Ho$_{2}$NaKS$_{4}$ in R3m, #160, temp. 300 K by ML-DFT (r2SCAN) => isotopically pure lattice thermal conductivity 3.3 W/m·K
Cr$_{3}$InS$_{5}$ in C2/m, #12, temp. 300 K by ML-r2SCAN+rVV10 => isotopically pure lattice thermal conductivity 2.71 W/m·K
GaAg$_{2}$RbNa$_{2}$S$_{4}$ in P2$_{1}$/c, #14, temperature: 300 by ML-r2SCAN+rVV10 => r2SCAN-BTE orientationally averaged lattice thermal conductivity at 300 K in the isotopically pure limit 0.43 W/m·K
MgP$_{2}$ in Cmc2$_{1}$, #36 by ML-DFT (r2SCAN) => r2SCAN-BTE orientationally averaged lattice thermal conductivity at 300 K in the isotopically pure limit 7.1 W/m·K
AlZnCsTe$_{3}$ in C2/c, #15, temperature: 300 by ML-DFT (r2SCAN) => r2SCAN-BTE orientationally averaged lattice thermal conductivity at 300 K in the isotopically pure limit 0.62 W/m·K
HfAu$_{2}$O$_{5}$ in P1, #1, temp. 300 K by ML-DFT (r2SCAN) => isotopically pure lattice thermal conductivity 8.3 W/m·K
V2GaFe3F15 in P42/mnm, at 300 K by ML-r2SCAN+U => isotopically pure lattice thermal conductivity 4.1 W/m·K
GdLiTe$_{2}$ in R$\bar{3}$m, #166, temp. 300 K by ML-r2SCAN+rVV10 => isotopically pure lattice thermal conductivity 1.82 W/m·K
Sb$_{7}$AsS$_{8}$O$_{4}$ in C2/m, #12 by ML-r2SCAN+rVV10 => r2SCAN-BTE orientationally averaged lattice thermal conductivity at 300 K in the isotopically pure limit 1.00 W/m·K
K2PbF6 in P-3m1, at 300 K by ML-DFT (r2SCAN) => isotopically pure lattice thermal conductivity 0.80 W/m·K
MnMgF6 in R-3, at 300 K by ML-r2SCAN+U => isotopically pure lattice thermal conductivity 8.5 W/m·K
Zn$_{5}$TeS$_{6}$ in C2/c, #15, temp. 300 K by ML-r2SCAN+rVV10 => isotopically pure lattice thermal conductivity 5.4 W/m·K
Ta$_{7}$Li$_{3}$O$_{19}$ in P6$_{3}$/m, #176, temp. 300 K by ML-DFT (r2SCAN) => isotopically pure lattice thermal conductivity 2.44 W/m·K
LaCrO₄Cl in No. 12, at 300 kelvin by ML-r2SCAN+U => isotopically pure lattice thermal conductivity 1.61 W/m·K
Cd4ZnSe5 in P21, temperature: 300 by ML-DFT (r2SCAN) => r2SCAN-BTE orientationally averaged lattice thermal conductivity at 300 K in the isotopically pure limit 4.3 W/m·K
Gd$_{2}$Ba$_{2}$Si$_{4}$O$_{13}$ in C2/c, #15, temp. 300 K by ML-DFT (r2SCAN) => isotopically pure lattice thermal conductivity 2.43 W/m·K